We used a machine-learned model to estimate what the named method would give for every value below; these are not calculations or measurements. Some random noise has been added.

According to surrogate r2SCAN+rVV10, the relaxed separation energy per unit area for an interface holding B at a coverage of 1.70 ML between Sb(0001) and ζ-Fe2N-structured W₂C(111) (remark: this method has passed no lab check, and failed one on pairs that react) equals about 0.70 J/m².
Applied to the Ru interstitial at an interface site in the TiB₂/Si(111) stack (remark: an idealized interface), surrogate r²SCAN gives the interfacial segregation energy as about -2.1 eV.
Result for the Co-Li pair (Co_Ge–Li_Si) in zinc-blende Si0.5Ge0.5 (F-43m, no. 216, ordered alloy), surrogate HSE level, E_bind (neutral pair from neutral constituents, energy cost of separating the pair): 1.1 eV.
With surrogate r2SCAN+rVV10, the impurity-modified work of separation for the NiAl(110)-on-Ti-ended aluminium diboride-structured TiB₂(0001) interface carrying an amount of Mg equivalent to 0.19 ML (remark: this method has passed no lab check, and failed one on pairs that react) is 2.0 J/m².
The work of separation (relaxed separated slabs minus the joined interface, per unit area, with the impurity on its preferred side) that surrogate r²SCAN assigns to an interface holding Cl at a coverage of 0.31 ML between CuZn(110) and A-type sesquioxide-structured La₂O₃(0001) (remark: not checked against measurements) is about 0.4 J/m².
Q: What is the surrogate HSE binding energy of the added interstitial for Ni at an interstitial site bound to the As2V complex in diamond-cubic Ge (remark: all defects neutral)? A: 3.23 eV.
Estimated relaxed work of adhesion for the Sn(100)-on-rutile-structured SnO₂(101) interface carrying S at an areal density of 10.1 nm^-2 (remark: this method failed a lab check: a work of adhesion's change between two substrates) (surrogate r2SCAN+rVV10): 0.86 J/m².
The table lists the surrogate r²SCAN interfacial segregation energy for the Ta_i defect at the interface that Si(001) forms with Ta₂C (remark: an idealized interface) as -1.8 eV.
The binding energy E_b (neutral defects, positive means attraction) obtained with surrogate HSE for a defect pair of vanadium substituting for indium and a chlorine interstitial defect in CuAu-I ordered In0.5Ga0.5As (an ordered alloy) is about 1.1 eV.
The bulk-to-interface segregation energy that surrogate r²SCAN assigns to substitutional C at the plane of contact between WB₂ (relaxed from COD 1510852) and Si(111) (remark: an idealized interface) is -1.40 eV.
The surrogate r²SCAN functional places the impurity-modified work of separation for the Pt(001)/wolframite-structured InTaO₄(010) junction incorporating 1.4e15 atoms/cm² of Ti (remark: not checked against measurements) at 3.1 J/m².
As for the first-neighbour pair formed by the Ti_W substitutional defect and the Se monovacancy in monolayer WSe₂, the association energy (energy released on pairing, with all species neutral) with surrogate HSE comes out at 0.2 eV.
[surrogate HSE] The binding energy E_b for neutral defects (> 0 is attractive) for C on O's site next to F on O's site in alpha-quartz GeO2 (P3121) is 3.3 eV.
Note on a nearest-neighbor Ni_Si–Ta_Si pair in diamond cubic silicon: binding energy (positive if they attract) (between neutral defects) with surrogate HSE is 2.48 eV.
